# Predictions of a model fitted to DFT

When Sr(111) on Si-ended La2SiO5(010) (X1 oxyorthosilicate structure) is calculated with ML-r2SCAN+rVV10 (remark: this method failed a lab check), the work of separation is 0.86 J/m².

We ran ML-r2SCAN meta-GGA on V₅Ge₄N₁₅ (space group P6̄m2) and found that its predicted band gap is 0.00 eV.

When interstitial Zn in Sr2Ca4Zn6Cu3As9 (space group P63/mmc) is calculated with ML-r2SCAN with HSE06 band edges (remark: further charges may be stable), the transition level above valence band (+1/0) is 0.22 eV.

We ran ML-r2SCAN+rVV10 on the (10-1) surface of Y6AsP2Se3 (space group C2/m) and found that its surface energy is 0.86 J/m².

When a-Si–C–N–H (38 at.% Si, 18 at.% C, 22 at.% N and 22 at.% H, 2.764 g/cm3) is calculated with ML-r2SCAN meta-GGA (remark: a learned potential made the glass), the static dielectric constant is 8.9.

We ran ML-r2SCAN+rVV10 on the strontium metaborate(0 1 0) surface (space group Pbcn) and found that its ionization potential is 6.39 eV.

When the V₁₆ZnNi₄₂Ir₁₀(1 1 2) surface (space group I4₁/amd) is calculated with ML-RPBE, the adsorption energy of OH by RPBE is -1.02 eV.

When LaY3Sc3Zn2Au3 (space group P-6) is calculated with ML-r2SCAN meta-GGA, the energy of formation is -0.59 eV per atom.

We ran ML-r2SCAN meta-GGA on the TiNi₃/Si (001) contact and found that its interface energy is 0.47 J/m².

We ran ML-r2SCAN meta-GGA on Tl₄Au₆Bi₅ (space group P31m) and found that its bulk modulus is 45.8 GPa.

We ran ML-r2SCAN meta-GGA on gallium(III) sulfide (space group I4₁/amd) (calculated at 300 K) and found that its isotopically pure lattice thermal conductivity is 2.65 W/(m K).

When BeHfN2 (space group Cc) is calculated with ML-r2SCAN meta-GGA, the bulk modulus is 177 GPa.